ML-DFT (PBEsol) gives IrMg₄Rh₃ (space group Im3̄m) a room-temperature resistivity of 4.00 μΩ-cm.

ML-DFT (r2SCAN) gives C and N on each other's sites in Hf(CN2)2 (space group Pn-3m) (charge: 0) an E_f (close antisite pair) of 2.72 eV.

ML-DFT (r2SCAN) gives a (100)-oriented surface of S₄VY (space group I4₁/amd) (from the bulk band edges) an IP of 6.76 eV.

ML-r²SCAN with HSE06 band edges predicts that the point defect Hᵢ in AlKPo₂ (space group I4/mcm) (remark: further charges may be stable) has a charge-state transition level (+/0) referenced to the VBM of 0.87 eV.